Estimates, from a fitted model

Columns: ML-estimated enthalpy of formation ΔH_f [eV/at.]; ML-estimated average atomic volume [Å³]
UZn2Ni2Rh2O10: -1.75, 10.92
U8B11 (No. 44): -0.52, 12.79
HgUO4: -2.34, 15.09
Rb3PaF8: -3.60, 18.04
U3RuS3O17: -2.29, 14.74
Re2UO6: -2.37, 12.04
UMg2Ag: -0.05, 22.3
Li2ThP2: -1.20, 19.61
ThPd2: -0.93, 20.3
ThTi2S6: -1.68, 20.8